Estimated by a model fitted to DFT

ML-r2SCAN+rVV10 run on Nb3Ge(111) (Pm-3n)/Sb2TeSe2(0001) (R3m) interface (remark: this method failed a lab check: work of separation) finished: ideal work of separation = 2.51 J m-2
ML-r2SCAN+rVV10 run on LaS(100) (Fm-3m)/Mo2B(211) (I4/mcm) interface finished: ideal work of separation = 2.18 J m-2
ML-r2SCAN+rVV10 run on Pm-3m TmIn3(110) on Immm RbO(011) (remark: this method failed a lab check: work of separation) finished: ideal work of separation = 0.69 J m-2
ML-r2SCAN+rVV10 run on YGa2(10-11) (P6/mmm)/ErMg(110) (Pm-3m) interface finished: ideal work of separation = 2.23 J m-2
ML-r2SCAN+rVV10 run on Co(100) (Fm-3m)/ZrB2(10-11) (P6/mmm) interface finished: ideal work of separation = 3.82 J m-2
ML-r2SCAN+rVV10 run on Ti5Te4(100) (I4/m)/NdZn(110) (Pm-3m) interface finished: ideal work of separation = 1.15 J m-2
ML-r2SCAN+rVV10 run on Ta2AlC(0001) (P6_3/mmc)/ZrB12(100) (Fm-3m) interface finished: ideal work of separation = 5.07 J m-2
ML-r2SCAN+rVV10 run on Ru(0001) on top of AlN(10−10) (wurtzite structure) (remark: this method failed its lab check) finished: ideal work of separation = 2.7 J m-2